Estimates for ideal, clean interfaces

Calculations on Fm-3m CrN(100) on Pnnm FeSe2(101) with ML-predicted r2SCAN+rVV10 yield an interface separation energy of 0.86 J/m^2.
With ML-predicted r2SCAN+rVV10, we obtain for a cubic CuAu3 (111)/rhombohedral MoS2 (0001) junction (remark: this method failed a lab check: work of separation) an interface separation energy of 0.59 J/m^2.
With ML-predicted r2SCAN+rVV10, we obtain for a cubic YPt3 (110)/hexagonal K3Sb (0001) junction (remark: this method failed a lab check: work of separation) an interface separation energy of 1.46 J/m^2.
Calculations on a cubic Fe (100)/hexagonal Ru (10-10) junction with ML-predicted r2SCAN+rVV10 yield an interface separation energy of 4.79 J/m^2.
Calculations on Fm-3m Co2FeAl(111) on P6/mmm YSi2(11-20) with ML-predicted r2SCAN+rVV10 yield an interface separation energy of 4.1 J/m^2.
Calculations on Pnma PtSi(100) on I-42m Cu2ZnSiTe4(103) with ML-predicted r2SCAN+rVV10 (remark: this method failed a lab check: work of separation) yield an interface separation energy of 1.23 J/m^2.
Calculations on a tetragonal HfSiS (001)/cubic CoSi (100) junction with ML-predicted r2SCAN+rVV10 yield an interface separation energy of 0.82 J/m^2.
Calculations on a cubic NiMnSb (110)/rhombohedral Ni3Se2 (10-11) junction with ML-predicted r2SCAN+rVV10 yield an interface separation energy of 1.5 J/m^2.